# Surrogate-model predictions for real and hypothetical materials (not calculations)

an ML model of a dielectric-dependent hybrid with spin–orbit coupling run on K0.5Na0.5SbO3/Ba0.5Ca0.5HfO3 heterojunction on a (001) BiAlO3 substrate (remark: this method failed a lab check) finished: VBO (K0.5Na0.5SbO3 relative to Ba0.5Ca0.5HfO3) = -0.6 eV
an ML model of a dielectric-dependent hybrid with spin–orbit coupling run on K0.5Ag0.5NbO3/PbZr0.25Sn0.75O3 on Sr0.5Pb0.5TiO3(001) (remark: this method failed a lab check) finished: VBO (K0.5Ag0.5NbO3 relative to PbZr0.25Sn0.75O3) = -0.2 eV